{"formula": "bilayer SnCl2", "xc": "ML-r²SCAN+rVV10", "remark": "this method failed a lab check", "separation work [J/m2]": 0.25}